Machine-learning estimates, not calculations

Calculations on an oxygen–boron defect pair (Oᵢ–B_Si) in α-quartz silicon dioxide [#154] with surrogate HSE06 yield a binding energy (positive if they attract) (between neutral defects) of 1.99 eV. With ML-estimated HSE06, we obtain for a lanthanum–beryllium defect pair (La_Zr–Be_Si) in zirconium orthosilicate [#141] a binding energy (positive if they attract) (Be_Si(0) + La_Zr(-1) → Be_Si–La_Zr(-1)) of 0.69 eV. With ML-estimated HSE06, we obtain for a beryllium–vacancy defect pair (Beᵢ–V_Si) in β-trisilicon tetranitride (remark: shallow levels aren't counted) a transition level above valence band (+1/0) of 0.38 eV. With ML-HSE06, we obtain for a beryllium–beryllium defect pair (Be_C–Be_C) in diamond (carbon) a binding energy (positive if they attract) (Be_C(0) + Be_C(0) → Be_C–Be_C(0)) of 4.23 eV.